Surrogate-model predictions

Within ML-HSE06, a nearest-neighbor pair of a Li interstitial and a vacant Si site in 4H-SiC (remark: shallow levels aren't counted) is found to have a ε(-1/-2) referenced to the valence band edge of 2.04 eV.